AlSb (110) covered by RuSb by ML-r2SCAN -> interface energy per unit area 0.43 J/m2
BaTe3S6 (Cmc21) by ML-HSE06 -> high-frequency dielectric constant ε_∞ 9.6
La3Bi2Te (P-3m1) by ML-r2SCAN -> Drude plasma frequency calculated with r2SCAN 3.02 eV
FeAs2 (010) (Pnnm)/BaSiO3 (001) (P212121) heterointerface by ML-r²SCAN+rVV10 with HSE06 band edges -> valence-band offset (FeAs2 minus BaSiO3) 2.00 eV
Na2GdIO6 (P21/c), (011) surface, from the bulk band edges by ML-HSE06 -> VBM depth below vacuum 6.24 eV
EuZr2FeO3 (P42/nmc) by ML-r2SCAN -> bulk modulus B_0 157 GPa
amorphous Si60Co27Zr8Al5 oxynitride with 40% N by ML-r²SCAN with HSE06's shift (remark: a learned potential made the glass; this method failed a lab check) -> estimated E_Tauc 3.79 eV
BaLa2ZnS5 (I4/mcm), (101) surface, from the bulk band edges by ML-r2SCAN -> VBM depth below vacuum 5.64 eV
Ba6P3Br2Cl (P-3m1) by ML-r²SCAN+rVV10 -> effective mass of electrons 0.50 mₑ
amorphous Ta70Bi16La14 oxide by ML-r²SCAN+rVV10 (remark: a learned potential made the glass) -> material density 7.75 g/cc
Li6NI3 (Ibca), iodine self-interstitial by ML-HSE06 (remark: further charges may be stable) -> ε(+1/0) − E_v 1.33 eV
C2H7ClN4S (P-1) by ML-r2SCAN -> shear elastic modulus 6.0 GPa
BaCaO2 (P3121), 300 K by ML-r2SCAN -> κ_L (isotopically pure) 2.85 W/m-K
Zn0.35Te0.11Se0.54 glass by ML-r2SCAN (remark: a learned potential made the glass) -> zero-frequency dielectric constant 13.9
AgHg2AlS4 (I-42m), substitutional thulium impurity at the mercury site by ML-DD-RSH-CAM (remark: further charges may be stable; 4f levels left out) -> ε(+1/0) − E_v 1.94 eV
interface between SnW and ZrO2 by ML-r2SCAN (remark: a learned potential made the glass) -> work of adhesion W_ad for rigid separation 0.45 J/m2
Ir (001) deposited on WC-terminated ζ-Fe2N-structured W2C (110) by ML-r²SCAN+rVV10 (remark: this method failed a lab check) -> interfacial work of separation 5.40 J/m2
Sm2(ZrN2)3 (C2/m), (11-1) surface, from the bulk band edges by ML-HSE06 (remark: 4f levels left out) -> VBM depth below vacuum 4.23 eV
RbFrCo2Br8 (P1) by ML-r²SCAN+U+rVV10 -> estimated band gap 1.16 eV
Fe0.57Hf0.12Cu0.1B0.21 glass by ML-r2SCAN (remark: a learned potential made the glass) -> formation energy -0.01 eV per atom
NaBiMgO4 (Imma) by ML-r2SCAN -> hole effective mass m_h* 4.2 mₑ
CeHfNi2 (Amm2) by ML-PBEsol -> bulk resistivity at room temperature 43.3 uOhm cm
Zr2MgAs (Amm2) by ML-r2SCAN -> E_form -0.68 eV per atom
Mg13Ir3 (R-3c) by ML-r2SCAN -> bulk modulus B_0 67 GPa
Cd2TeSe (P3m1), selenium on the cadmium site, at the allowed chemical potentials that minimize its formation energy by ML-r²SCAN+rVV10 with HSE06 band edges (remark: further charges may be stable) -> defect formation energy E^f for a mid-gap Fermi level 1.88 eV
largely disordered Cd3Ca on amorphous ZrO2 with 4.5 O/nm² between them by ML-r2SCAN (remark: a learned potential made the glass; this method failed a lab check) -> effective work function 3.98 eV
Zr0.69Al0.24La0.07O1.845 glass by ML-r2SCAN (remark: a learned potential made the glass) -> zero-frequency dielectric constant 20.6
amorphous As90Ti5Al5 oxynitride with 26% N by ML-r2SCAN (remark: a learned potential made the glass) -> formation energy -1.51 eV per atom
SiGe with a Ho0.6Y0.4O1.5 overlayer by ML-r²SCAN with hybrid band edges (remark: a learned potential made the glass; this method failed a lab check; 4f levels left out) -> electron tunneling barrier 1.94 eV
CoNi2Rh4Cu (P4mm) by ML-HSE06 -> estimated band gap 0.00 eV
Na2CeAs2 (P-3m1) by ML-r2SCAN -> high-frequency dielectric constant ε_∞ 10.4
LaSb3 (Pm-3m) by ML-r2SCAN -> bulk modulus B_0 63 GPa